A fitted model's guesses for real and hypothetical materials (not simulated directly).

## CsAgMoTe4 (Pmmn)
ML-r2SCAN+rVV10 results
K$_0$: 17.7 GPa